Crystal, Symmetry, Method, Phonon-limited resistivity at 300 K [μΩ cm]
La3Cu2, "P-3m1, #164", ML-r²SCAN, 86
Pt7Al2Nb3, "Fmmm, #69", ML-PBEsol, 35
CrNi6BiTe8, "P-1, #2", ML-r²SCAN, 66
Sr3Pt7Zn2, "R-3m, #166", ML-r²SCAN, 38
TbScSi3NiAg2, "I4/mmm, #139", ML-r²SCAN, 22
Sc3Nb3Os8Sn2, "P-4m2, #115", ML-PBEsol with spin–orbit coupling, 20
Mg21Si14Ge, "I4mm, #107", ML-r²SCAN, 74
Ba2Rh5Ge4, "C2/m, #12", ML-r²SCAN, 57
La2YAg3Sb6, "P4/nmm, #129", ML-r²SCAN, 30
YPt4B, P6/mmm, ML-r²SCAN, 30
ThSiIn, "P-62m, #189", ML-PBEsol with spin–orbit coupling, 60
Ta3S2, "I4/mmm, #139", ML-PBEsol with spin–orbit coupling, 24
YTh4CdAs4, "I4/m, #87", ML-r²SCAN, 42
NbPdGe, "Pnma, #62", ML-r²SCAN, 87
LuIn2, I-42m, ML-r²SCAN, 24
Ba2Zn2Si, C2/m, ML-r²SCAN, 126